formula, space group, theory, result
orthorhombic GdAlGaNiMo₅O₁₃, No. 74, ML-r²SCAN+U, electron effective mass along the c axis 8 m_e
Ta4Ir8GaSi3, Pm-3m, ML-r²SCAN, magnetisation μ_0M 0.05 T
monoclinic LuNbO₄ (lutetium niobate), No. 13, ML-r²SCAN, mean energy of the longitudinal polar phonons 69 meV
trigonal YCoBi₂Se₂O₁₂, No. 149, ML-r²SCAN+U, energy-harvesting figure of merit FOM_max 3.4 GPa